formula, space group, case, theory, remark, ionization energy [eV]
Bi5Ti3Sr3 (100) surface, P-1, from the bulk band edges, ML-HSE06, -, 3.93
SnSO4 (stannous sulfate), Pnma, "(100)-oriented surface, from the bulk band edges", ML-r²SCAN+rVV10, -, 8.21
Tm(OH)2Br, P21/m, "(100) surface, from the bulk band edges", ML-HSE06, 4f levels left out, 7.53
UCeBa2S6 (10-4) surface, P21/c, from the bulk band edges, ML-r2SCAN, -, 4.45